Formula, Functional, Work of separation without relaxation [J m-2]
monolayer PbI2 on Cu(110), ML-r2SCAN+rVV10, 0.52
monolayer SnS2 on HfTe2, ML-r2SCAN+rVV10, 0.21
monolayer BiOCl/CoSi2(111) interface, ML-r2SCAN+rVV10, 0.26
monolayer SnS/Zn(0001) interface, ML-r2SCAN+rVV10, 0.54
monolayer ZrS3/Al(110) interface, ML-r2SCAN+rVV10, 1.38
monolayer WSe2 on Ag(110), ML-r2SCAN+rVV10, 0.69
monolayer MoSSe (S side down)/Tl(0001) interface, ML-r2SCAN+rVV10, 0.53
monolayer ZrS2/Td-WTe2 interface, ML-r2SCAN+rVV10, 0.27